Estimates, from a fitted model

compound | ML-estimated Debye temperature [kelvins]
Lu0.4Nd0.6PO4 | 471
BaPt2Sn2 | 177
As2GdPd2 | 243
Ni15Se15Ir2 [Pm-3m] | 288
Eu3Co4Sn13 | 239
Rb3Dy3MgZn3Se10 | 197
Pb0.98Sn0.02Te | 170
Sc2Pt12Ge7 | 230
TiZrCN3 | 598
TaSbCu2 | 217
BaAs2O9 | 263
TaO1.93S0.07 | 437
Nb0.71V0.29 | 288
Ba0.74Sr0.26Sn3 | 185
YSi2Ir3 | 385
Ba3Al2As4 [Pnma] | 234